Estimates for ideal, clean interfaces

{"formula": "Ta3B2 (100)/nickel (100) interface", "xc": "ML-estimated r2SCAN+rVV10", "work of separation [J/m²]": 4.81}
{"formula": "aluminum (111)/c-BN (111)B interface", "xc": "ML-estimated r2SCAN+rVV10", "remark": "this method failed a lab check: work of separation", "work of separation [J/m²]": 3.13}
{"formula": "I4/mcm V5Si3(110) on F-43m CdTe(110)", "xc": "ML-estimated r2SCAN+rVV10", "remark": "this method failed a lab check: work of separation", "work of separation [J/m²]": 1.96}
{"formula": "Ni5Ge3 (100)/potassium aurate (011) interface", "xc": "ML-estimated r2SCAN+rVV10", "remark": "this method failed a lab check: work of separation", "work of separation [J/m²]": 1.42}